Machine-learning estimates, not calculations

Formula  Space group  Case  Functional  Result
monoclinic HfO2  P21/c  B on Hf's site next to Ta on Hf's site  surrogate HSE  E_b ((B_Hf–Ta_Hf)^{+2} from B_Hf^{+1} + Ta_Hf^{+1}, positive = bound) 0.13 eV
4H-silicon carbide  -  interstitial Ru diffusion, charge state +3  ML-estimated r²SCAN  migration barrier 2.92 eV